Estimates from a network trained on simulations for real and hypothetical materials (not first-principles results)

ML-r2SCAN predicts that the (100) surface of Ca3V2O8 (P21/c) has an E_vac − E_VBM of 6.8 eV.

ML-PBEsol predicts that the (130) surface of ZrCoCu (Cmcm) has an E_surf of 2.0 J/m2.

ML-r2SCAN predicts that the (111) surface of CaMn4Si2 (Cmmm) has an E_surf of 1.4 J/m2.

ML-HSE06 with spin–orbit coupling gives the Ga0.125Al0.875As–In0.375Ga0.625As0.625P0.375 heterointerface (substrate: GaAs(001)) (remark: this method failed a lab check) an Ev(Al0.875Ga0.125As) - Ev(In0.375Ga0.625As0.625P0.375) of -0.4 eV.

ML-r2SCAN gives CaYMgAg (C2, no. 5) a predicted band-gap energy of 0.0 eV.

ML-r2SCAN gives amorphous Hf65Ta18C17 oxide (remark: a learned potential made the glass) a zero-frequency dielectric constant of 17.

ML-r2SCAN gives Sc2Rh3Al (P4/mmm, no. 123) a G of 77 GPa.

ML-r2SCAN predicts that TiSi2 on ZnO(0001) has an interfacial energy of -1.7 J/m2.